Calculated results with some random noise added

HfO2 (Pca21), He migration by the interstitial mechanism, polar orthorhombic, charge 0 by approximate HSE -> migration barrier (along [0 0 1]) 1.53 eV